Output of a DFT surrogate for materials that may not exist (not first-principles results).

With ML-r²SCAN, we obtain for the (001) face of RuSeF in Pbcm, #57 a surface energy of 0.17 J/m2.

Calculations on As-Ga-Ge-Sb glass (34 at.% Ga, 22 at.% Ge and 5 at.% Sb, balance As) with ML-r2SCAN with HSE06's shift (remark: a learned potential made the glass; this method failed a lab check) yield a predicted Tauc gap energy ET of 0.75 eV.

Calculations on Se-As-Zn glass (10 at.% As and 7 at.% Zn, balance Se) with ML-r²SCAN (remark: a learned potential made the glass) yield a low-frequency dielectric constant of 9.9.

Calculations on MnAl2SeS3 in P1 with ML-r2SCANh (remark: without LO-TO splitting) yield a highest Γ-point phonon frequency of 442 cm-1.

Calculations on Sr3ZnPdO6 in P-1, #2 with ML-r2SCANh yield an electronic dielectric constant of 4.40.

With ML-r2SCAN+U+rVV10, we obtain for CoCrSO6 in P21212, #18 a bulk modulus of 106 GPa.

With ML-r2SCAN with hybrid band edges, we obtain for amorphous Ge0.8In0.2O1.9 on 4H-SiC (remark: a learned potential made the glass; this method failed a lab check) a conduction band step from the semiconductor to the insulator of -0.81 eV.

With ML-r²SCAN, we obtain for the (110) face of RbSnBi in I-42d, #122 a surface energy of 0.19 J/m2.

Calculations on the AlSb (110)–VIr3 interface with ML-r²SCAN yield a specific interfacial energy of 0.63 J/m2.

With ML-r2SCAN+rVV10 with HSE06 band edges, we obtain for the K (110)/MgCO3 (10−14) interface an n-type SBH of 1.08 eV.

With ML-r²SCAN, we obtain for the (110) face of SrLa2Se4 in I-42d, #122 an ionization potential (IP) of 5.17 eV.

Calculations on a vanadium atom occupying a Nb lattice site in lanthanum orthoniobate (LaNbO4) in C2/c, #15 with ML-r2SCAN with HSE06 band edges (remark: further charges may be stable) yield an acceptor ionization energy (0/1-) of 3.83 eV.